Surrogate-model predictions

Within ML-predicted HSE06, an indium–strontium defect pair (In_Ga–Sr_Ga) in monoclinic Ga2O3 is found to have a binding energy E_b for neutral defects (energy released on pairing) of 0 eV. A beryllium–rhenium defect pair (Be_Hf–Re_Hf) in monoclinic HfO2 (P21/c, no. 14) was studied in surrogate HSE06, where its binding energy E_b for neutral defects (energy released on pairing) equals 4.82 eV. A tin–lithium defect pair (Sn_Ga–Li_i) in ZnGaInO4 (P2/m, no. 10) (atomically ordered alloy) was studied in ML-predicted HSE06, where its binding energy E_b for (Sn_Ga–Li_i)^{2+} from Sn_Ga^{1+} + Li_i^{1+} (energy released on pairing) equals -0.34 eV. Al on Sc's site next to Ba on Sc's site in cubic Sc2O3 (Ia-3) was studied in ML-HSE06, where its binding energy E_b for (Al_Sc–Ba_Sc)^{2+} from Al_Sc^{1+} + Ba_Sc^{1+} (energy released on pairing) equals 0.85 eV.